Approximate values from a learned model for possibly hypothetical materials

tetragonal Au5Pd4In (P4/mmm, #123)
functional: ML-r2SCAN
heat of formation with spin-orbit effects included: -0.18 eV/atom

monoclinic SmBe4Sb3Se9S (C2/m, #12)
functional: ML-r2SCAN+rVV10
heat of formation with spin-orbit effects included: -0.80 eV/atom

orthorhombic SrAuGa4 (Cmcm, #63)
functional: ML-r2SCAN
heat of formation with spin-orbit effects included: -0.39 eV/atom

Sr3Rh2N (C2/c)
functional: ML-r2SCAN
heat of formation with spin-orbit effects included: -0.49 eV/atom